{"compound": "SrF2 (111) [Fm-3m] grown on SrMg2Bi2 (0001) [P-3m1]", "method": "ML-r2SCAN+rVV10 with HSE06 band edges", "valence offset (film less substrate) [eV]": -6.89}